| crystal | space group | theory | bulk-to-shear modulus ratio |
|---|---|---|---|
| NbTi2P | Cmcm | ML-r2SCAN meta-GGA | 1.81 |
| tetragonal Al₄AgPd₃Y₂ | P-4m2 | ML-r2SCAN meta-GGA | 4.93 |
| MgCrTiS4 | Imma | ML-r2SCAN meta-GGA | 3.10 |
| monoclinic Sc₆N₅ | C2/m | ML-r2SCAN meta-GGA | 1.263 |